Estimates, from a fitted model

For each compound: ML-estimated thermal conductivity λ [W/(m K)]; ML-estimated bulk modulus [gigapascals]; ML-estimated highest phonon frequency ω_max [cm⁻¹]
KB2F7 = 2.1 12 1181
YbMgPd3HgAs4 = 12 90 285
GaClO = 6.4 32 770
In2S6SiSn = 0.80 32 549
Ba7Yb8Mn4SeS22 = 1.2 57 338
Ba4GdB3O10 = 1.5 80 1250
Ba4Ga6O13 (barium gallium oxide) = 3.3 78 782
W3Se4Cl = 3.8 44 328
HfSrSb = 7.5 57 177
CsMn3AsSe5 = 0.9 26 283
intermetallic Ce0.3La0.7 = 8 24 144
P3O8 = 5.1 36 1381
intermetallic TbCe3Ni16Ta = 5.9 150 308
K6CoAg13S11 (potassium cobalt silver sulfide) = 0.40 39 292
LiAgTe (lithium silver telluride) = 0.9 40 239
intermetallic Zr3Ni = 6.4 100 220
KAg5Te3 = 0.21 36 169
Al2Ba3P4 = 1.5 46 419
AgSe (silver selenide) = 2.3 41 201
Mg3Zr2S7 (magnesium zirconium sulfide) = 1.9 62 394
NiCr1.2Fe0.8O4 (nickel chromium iron oxide) = 6.9 180 691
YbS2As2 = 2.1 50 348
RbErP4O12 = 1.8 46 1248
Li1.2Y0.04Nb0.96Br6 (lithium yttrium niobium bromide) = 0.71 12 308
K2WS3 (potassium tungsten sulfide) = 1.9 22 459
HfSeO4 = 3.0 72 909
Rb3Bi2I6Cl3 = 0.24 14 216
Ti23B6 (titanium boride) = 19 130 572
Cu3NbS3.86Se0.14 = 3.6 43 432
Re0.91Ir0.09O2 (rhenium iridium oxide) = 11 280 789
RbPSe2 = 1.0 15 429
DySbS2O = 2.0 66 505